Rough figures, taken from calculations and perturbed at random

At the approximate r2SCAN level, the Pd interstitial, q = 0 in zircon, ZrSiO4 shows a migration energy (along [0 0 1]) of 0 eV.

According to approximate HSE06, zirconium migration by the interstitial mechanism in GaSb [F-43m] (zinc-blende, charge +1, unpaired electrons: 3) (remark: If the spin changes on the way, to 1 unpaired electrons, the barrier in r2SCAN could be as low as 1.47 eV) has a rate-limiting migration barrier (in all three dimensions) of 2.31 eV.

According to approximate r2SCAN, migration of interstitial Cr in SiC [P63mc] (4H, charge 0) (remark: At the highest saddle the closed shell isn't the lowest electronic state; If the spin changes on the way, to 2 unpaired electrons, the barrier in r2SCAN in the smaller cell could be as low as 3.01 eV; If the spin changes on the way, to 4 unpaired electrons, the barrier in r2SCAN could be as low as 2.60 eV; If the spin changes on the way, to 4 unpaired electrons, the barrier in HSE06 could be as low as 2.50 eV) has a migration barrier (within the (0 0 1) plane) of 3.42 eV.

According to approximate r2SCAN, Al_Ga + V_Ga complex, q = -3 in wurtzite GaN has a migration energy (within the (0 0 1) plane) of 2.31 eV.

According to approximate r2SCAN, He_int(0) in Si3N4 (β-phase) has a kinetic barrier to long-range diffusion (along [0 0 1]) of 0.22 eV.

At the approximate r2SCAN level, Ni(i) with charge +1 in zinc-blende ZnS (unpaired electrons: 1) (remark: The lowest form's or the saddle's largest moves, in the smaller cell and then in HSE06, add up to over 0.8 Å, so HSE06's value is less sure) shows an energy barrier for diffusion (excluding formation) (in all three dimensions) of 0.54 eV.

According to approximate r2SCAN, the +2 state of Ag atom at an interstitial site in TiO2 (rutile, unpaired electrons: 1) (remark: The test that the top is a first-order saddle didn't settle) has a long-range migration barrier (along [0 0 1]) of 0.11 eV.

At the approximate HSE06 level, Zr-site In with an adjacent Zr vacancy [-5] in ZrO2 (monoclinic) (remark: The guest and the vacancy have formal charges of one sign, so they may repel, and be kept together only by the definition) shows an activation energy for migration (along [0 0 1]) of 2.31 eV.

At the approximate r2SCAN level, the +2 state of the interstitial Sn atom in C (diamond-cubic) (remark: r2SCAN's barrier changed by -0.55 eV from the smaller supercell to the larger, so it may not be converged in the cell's size; In r2SCAN a form with the displaced host atom further from the guest, or the host further rearranged, lies up to 0.5 eV below the lowest compact form) shows a kinetic barrier to long-range diffusion (in all three dimensions) of 4.71 eV.

According to approximate r2SCAN, the +2 state of the Cu interstitial in polar orthorhombic HfO2 (unpaired electrons: 1) has a long-range migration barrier (along [0 0 1]) of 1.76 eV.

At the approximate HSE06 level, the +3 state of Sb(i) in zinc-blende CdTe shows an activation energy for migration (in all three dimensions) of 0.74 eV.

According to approximate HSE06, diffusing Ru interstitials in the +1 charge state in cubic BN (unpaired electrons: 1) has a kinetic barrier to long-range diffusion (in all three dimensions) of 2.05 eV.

According to approximate r2SCAN, the Mo_Ti-V_Ti pair in hcp Ti has a migration barrier (in all three dimensions) of 0.52 eV.

According to approximate r2SCAN, Pd in interstitial configuration [0] in ZnO [P63mc] (wurtzite) has a diffusion barrier (in all three dimensions) of 0.35 eV.

According to approximate r2SCAN, substitutional Zr on the Ni sublattice diffusing with a Ni vacancy in Ni [Fm-3m] (fcc) has a diffusion barrier (in all three dimensions) of 1.31 eV.

At the approximate r2SCAN level, the H interstitial carrying total charge -1 in bixbyite Y2O3 (remark: The lowest form's or the saddle's largest moves, in the smaller cell and then in HSE06, add up to over 0.8 Å, so HSE06's value is less sure) shows a migration barrier (in all three dimensions) of 1.26 eV.